# Properties predicted by machine learning for materials that may not exist (not calculations)

With ML-r2SCAN+rVV10, we obtain for Rb2YScSe4 (P2/m) a hole eff. mass of 0.7 m₀.
With ML-r2SCAN+rVV10, we obtain for Rb2AcNpSe4 (P-1) a hole eff. mass of 2.0 m₀.
With ML-r²SCAN, we obtain for AgAlCl₄ (silver tetrachloroaluminate) (P-42c) a hole eff. mass of 5 m₀.
With ML-r2SCAN+rVV10, we obtain for PNH₃F₅ (P2₁/c) a hole eff. mass of 19 m₀.
With ML-r²SCAN, we obtain for Rb₂CaP₂O₇ (P2₁/c) a hole eff. mass of 15 m₀.
Calculations on SrMgSe2 (R3m) with ML-r²SCAN yield a hole eff. mass of 0.8 m₀.
Calculations on AcHfCl₇ (P6₃/m) with ML-r²SCAN yield a hole eff. mass of 3 m₀.
Calculations on SrRb2GeSeO3 (P1) with ML-r²SCAN yield a hole eff. mass of 5 m₀.